Estimated by a model fitted to DFT

Crystal & Space group & System & Functional & Remark & Result \\
\hline
zinc-blende ZnS & - & aluminum–carbon complex ($\mathrm{Al_{Zn}}$–$\mathrm{C_{i}}$) & surrogate DFT-HSE06 & - & binding energy of the complex for ($\mathrm{Al_{Zn}}$-$\mathrm{C_{i}}$) (q = +1) formed from $\mathrm{Al_{Zn}}$ (q = +1) + $\mathrm{C_{i}}$ (q = 0) (energy cost of separating the pair) 0.37 eV \\
wurtzite AlN & P6$_3$mc, No. 186 & $\mathrm{Re_{i}}$ migration, neutral & ML-predicted DFT-r2SCAN & - & migration barrier 1.46 eV \\
zinc-blende GaSb & - & silver–calcium complex ($\mathrm{Ag_{Ga}}$–$\mathrm{Ca_{Ga}}$) & ML-DFT-HSE06 & - & binding energy of the complex for ($\mathrm{Ag_{Ga}}$-$\mathrm{Ca_{Ga}}$) (q = 0) formed from $\mathrm{Ag_{Ga}}$ (q = 0) + $\mathrm{Ca_{Ga}}$ (q = -1) + h⁺ (energy cost of separating the pair) 0.18 eV \\
monoclinic HfO$_2$ & P2$_1$/c, No. 14 & lithium–nitrogen complex ($\mathrm{Li_{i}}$–$\mathrm{N_{i}}$) & ML-estimated DFT-HSE06 & - & binding energy of the complex for neutral defects (energy cost of separating the pair) 3.49 eV \\
rhombohedral LaAlO$_3$ & R$\bar{3}$c, No. 167 & $\mathrm{Ta_{i}}$ migration, +3 charge state & ML-estimated DFT-r2SCAN & - & migration barrier 2.74 eV \\
zinc-blende GaAs & F$\bar{4}$3m, No. 216 & $\mathrm{Hf_{i}}$ migration, +3 charge state & ML-estimated DFT-r2SCAN & - & migration barrier 1.77 eV \\
argutite (GeO$_2$) & - & beryllium–hydrogen complex ($\mathrm{Be_{Ge}}$–$\mathrm{H_{i}}$) & ML-estimated DFT-HSE06 & - & binding energy of the complex for ($\mathrm{Be_{Ge}}$-$\mathrm{H_{i}}$) (q = +1) formed from $\mathrm{Be_{Ge}}$ (q = 0) + $\mathrm{H_{i}}$ (q = +1) (energy cost of separating the pair) 0.89 eV \\
h-BN & - & molybdenum–nitrogen complex ($\mathrm{Mo_{B}}$–$\mathrm{N_{B}}$) & estimated DFT-HSE06 & shallow levels aren't counted & (+1/+2) level relative to the valence band maximum 1.17 eV \\